compound & symmetry & case & method & remark & result \\
\hline
ZrCoBC & P4/nmm & - & ML-r2SCAN meta-GGA & - & modulus of rigidity (G) 137 GPa \\
ScPd on Ge(110) & - & - & ML-r²SCAN with HSE06 band edges & this method failed a lab check & n-SBH 0.43 eV \\
HfSiS/single-layer GeSe junction & - & - & ML-r²SCAN+rVV10 with HSE06 band edges & this method failed a lab check & n-SBH 1.40 eV \\
amorphous silicon magnesium oxynitride (Si$_{0.72}$Mg$_{0.28}$O$_{0.97}$N$_{0.5}$) & - & - & ML-r²SCAN+rVV10 & a learned potential made the glass & ΔE$_f$ -2.28 eV per atom \\
Cs$_2$HgSnS$_4$ & Pbca & - & ML-r²SCAN+rVV10 & - & effective mass of holes 3.5 mₑ \\
Li3Sc2TiAu6S9 & P-1 & - & ML-HSE06 hybrid DFT & - & estimated electronic band gap 1.26 eV \\
LaPdAuIn & R3m & (11$\bar{2}$0)-oriented surface & an ML model of the study of adsorption in HSE06 (starting from r²SCAN's structures) & - & ΔE$_{ads}$(CO) at the HSE06 level -1.05 eV \\
NaGdBr4 & P2/c & - & ML-r²SCAN+rVV10 & without LO-TO splitting & top zone-centre optical mode 202 cm^-1 \\
Sc2Hf10K4C7Br & R-3m & - & ML-r2SCAN meta-GGA & - & modulus of rigidity (G) 36.1 GPa \\
GaSb & F-43m & (110) surface & ML-r2SCAN meta-GGA & - & ionization potential 4.68 eV \\
K0.5Ag0.5NbO3/BiSc0.25In0.75O3 on NdGaO3(001) & - & - & an ML model of a dielectric-dependent hybrid with spin–orbit coupling & this method failed a lab check & valence-band offset (first layer minus the second layer) -0.41 eV \\
Pnma IrGe(011) on 4H SiC(11-20) & - & - & ML-r²SCAN+rVV10 & this method failed a lab check & separation work 2.62 J m⁻² \\